CeSbTe₄Tl₂ (P2/m)
functional: ML-r2SCAN+rVV10
estimated band-gap energy: 0.32 eV

GaHf₃N₁₁Zr₉ (P3m1)
functional: ML-r2SCAN
bulk modulus B: 239 GPa

monolayer ZrNCl on Sn(101)
functional: ML-r2SCAN+rVV10
energy per unit area to separate the interface into unrelaxed slabs: 0.26 J m-2

film of Ti₂Ga₃ on CdZnTe₂(110)
functional: ML-r2SCAN with HSE06 band edges
remark: this method failed a lab check
Ec − EF at the interface: 0.52 eV

trigonal Ti₂O(011̄1)/orthorhombic Sb₂S₃(101) interface
functional: ML-r2SCAN+rVV10 with HSE06 band edges
remark: this method failed a lab check
Ec − EF at the interface: 0.71 eV

film of AuGa₂ on Si(110), with segregated Bi
functional: ML-r2SCAN with HSE06 band edges
remark: this method failed a lab check
Ec − EF at the interface: 0.54 eV

K2ZnZrSe4 (Fddd)
functional: ML-HSE06 with spin-orbit coupling where it matters, averaged at 300 K, over all directions
⟨mh*⟩ (HSE06): 1.15 m_e

RbAgBiCl6 (C2)
functional: ML-r2SCAN+rVV10
electron band mass: 16.6 m_e

cubic TaC(100)/orthorhombic CaTiO₃(001) interface
functional: ML-r2SCAN+rVV10 with HSE06 band edges
remark: this method failed a lab check
Ec − EF at the interface: 0.25 eV

TiS2 (P-3m1), Ga on Ti's site
functional: ML-r2SCAN+rVV10 with HSE06 band edges
remark: further charges may be stable
charge-state transition level (+1/0) referenced to the VBM: 0.08 eV

BaIn₂O₁₀Si₃ (P2₁/m), neutral silicon monovacancy, Si-rich
functional: ML-r2SCAN
E_form: 13.15 eV

WMo3Te2Se2S4 (P3m1)
functional: ML-r2SCAN+rVV10
formation energy per atom: -0.67 eV/atom

GaAs0.4375Sb0.5625/In0.3125Al0.375Ga0.3125As0.6875Sb0.3125 on InP(001)
functional: ML-HSE06+SOC
remark: this method failed a lab check
Ec(In₀.₃₁₂₅Al₀.₃₇₅Ga₀.₃₁₂₅As₀.₆₈₇₅Sb₀.₃₁₂₅) - Ec(GaAs₀.₄₃₇₅Sb₀.₅₆₂₅): 0.04 eV

Cs8Ga3SnP4 (Fmmm), (113) surface
functional: ML-r2SCAN+rVV10
electron work function: 1.89 eV

Cl₉Lu₂Y (P1̄)
functional: ML-r2SCAN+rVV10
hole effective mass: 3.16 m_e

film of VRh₃ on H-terminated diamond(111)
functional: ML-r2SCAN with HSE06 band edges
remark: this method failed a lab check
Ec − EF at the interface: 4.45 eV

amorphous SiO2/HfO2 with an oxide layer of 75% Pa and 25% Ge
functional: ML-r2SCAN
remark: a learned potential made the glass; this method failed a lab check; the HfO2 is largely crystalline
ΔVT: -0.207 V

glassy germanium tantalum oxynitride (Ge₀.₇₈Ta₀.₂₂O₁.₅₀₉N₀.₄₀₁)
functional: ML-r2SCAN
remark: a learned potential made the glass
εs: 10.0

CaInIrSn (Amm2)
functional: ML-r2SCAN, quasi-harmonic to first order
r²SCAN orientation-averaged coefficient of linear thermal expansion at room temperature: 12.9 ×10⁻⁶ K⁻¹

Ge₂I₆Zn (Fdd2)
functional: ML-r2SCAN+rVV10
hole effective mass: 1.35 m_e

Bi2(O2)F2 (C2/m), (20-1) surface
functional: ML-r2SCAN
ionization potential: 6.41 eV

AgBO2 (C2/c)
functional: ML-r2SCAN
shear modulus μ: 24.8 GPa

Bi₄La₅Sb₉Y₆ (P2)
functional: ML-r2SCAN+rVV10
ħω_p: 2.55 eV

AlB₄Fe₂V (Pmmm), (010) facet
functional: ML-r2SCAN
surface energy σ: 2.28 J m-2

FrSbF6 (R-3), (0001) surface, from the bulk band edges
functional: ML-HSE06
ionization potential: 10.60 eV

As₃Fe₃GaO₂₁V₄ (P1̄)
functional: ML-r2SCAN+U
remark: without LO-TO splitting
ω_max(Γ): 915 cm⁻¹

As₇Bi₂₄HfS₄₈ (P1), (101) facet
functional: ML-r2SCAN+rVV10
surface energy σ: 0.37 J m-2

BeV2O6 (C2/m), interstitial O, in the growth that favours it most
functional: ML-r2SCAN with HSE06 band edges
remark: further charges may be stable
ΔHf (EF = E_VBM + Eg/2): 2.25 eV

RhTe₂ contact to monolayer PbI₂
functional: ML-r2SCAN+rVV10
energy per unit area to separate the interface into unrelaxed slabs: 0.21 J m-2

In₄PdY (Cmcm)
functional: ML-HSE06
estimated band-gap energy: 0.00 eV

glassy N₀.₃₈Zr₀.₃₄Ni₀.₂₈
functional: ML-r2SCAN
remark: a learned potential made the glass
ΔEf: -1.06 eV/atom

In₀.₂₅Al₀.₇₅P/In₀.₈₇₅Ga₀.₁₂₅As₀.₃₁₂₅P₀.₆₈₇₅ interface on In₀.₈₇₅Ga₀.₁₂₅P(110)
functional: ML-HSE06+SOC
remark: this method failed a lab check
Ev(In₀.₂₅Al₀.₇₅P) - Ev(In₀.₈₇₅Ga₀.₁₂₅As₀.₃₁₂₅P₀.₆₈₇₅): -0.43 eV